Predictions of a model fitted to DFT (not first-principles results).

K3Mn2Si4O14 (space group C2/c), calculated at 300 K by ML-r2SCAN+U -> isotopically pure lattice thermal conductivity 2.7 W/(m K)
Cs4Cd3Zn3Si2Se12 (space group C2/c), temperature: 300 by ML-r²SCAN -> mean lattice thermal conductivity with one isotope of each element at 300 K by the Boltzmann equation in r2SCAN 0.4 W/(m K)
Zn2GeMnP4 (space group I-4), at 300 K by ML-r²SCAN -> isotopically pure lattice thermal conductivity 26 W/(m K)
Li4Zn7Ge6Sb10 (space group R3c), temperature: 300 by ML-r²SCAN -> mean lattice thermal conductivity with one isotope of each element at 300 K by the Boltzmann equation in r2SCAN 1.2 W/(m K)